ML estimates for possibly hypothetical materials.

With ML-DFT-r2SCAN, we obtain for Y<sub>3</sub>Zr<sub>5</sub>Sn<sub>4</sub>Pd [R-3] an imaginary part of the interband dielectric function at 3 eV of 12. Calculations on Ca<sub>20</sub>Mg<sub>2</sub>Zn<sub>3</sub>Cu<sub>2</sub>Ir<sub>3</sub> [Cmcm] with ML-DFT-r2SCAN yield an imaginary part of the interband dielectric function at 3 eV of 4.1. Calculations on Th<sub>4</sub>Ti<sub>5</sub>Pb<sub>2</sub>O<sub>5</sub> [P1] with ML-DFT-r2SCAN yield an imaginary part of the interband dielectric function at 3 eV of 11. With ML-DFT-r2SCAN, we obtain for Y2Sb3Pd2Pt4 [C2/m] an imaginary part of the interband dielectric function at 3 eV of 12.